Formula, Space group, System, Theory, Formation energy E_f [eV]
LaCuIn, P-62m, "neutral Cu vacancy, Cu-rich", ML-r2SCAN meta-GGA, 0.5
Co1 Cu1 Hf2 Sn2, P-4m2, "neutral vacant hafnium site, Hf-rich", ML-r2SCAN meta-GGA, 3.5
Ga2 O3 Si1, P1, "neutral vacant oxygen site, O-rich", ML-r2SCAN meta-GGA, 5.0
Ag1 Ga3 P2 Se2, P-4m2, "neutral vacant silver site, Ag-rich", ML-r2SCAN meta-GGA, 0.2
Ge4Se9, Pca21, "neutral Se vacancy, Se-rich", ML-r2SCAN meta-GGA, 0.9
Bi2IrO5, Pm, "neutral O vacancy, O-rich", ML-r2SCAN meta-GGA, 2.1
Ag2 Si1 Te3, I4/m, "neutral vacant silver site, Ag-rich", ML-r²SCAN+rVV10, 0.3
Cu2 Hf1 Rh9, P4/mmm, "neutral vacant rhodium site, Rh-rich", ML-r2SCAN meta-GGA, 1.4
La1 Se2 Tl1, Fd-3m, "neutral vacant lanthanum site, La-rich", ML-r²SCAN+rVV10, 7.6
CsVN2, Pbca, "neutral N vacancy, N-rich", ML-r2SCAN meta-GGA, 2.9
Mg1 O6 Pt1 Ta1, P42nm, "neutral vacant oxygen site, O-rich", ML-r2SCAN meta-GGA, 1.6
Ho2W3O12, R-3c, "neutral O vacancy, O-rich", ML-r2SCAN meta-GGA, 5.5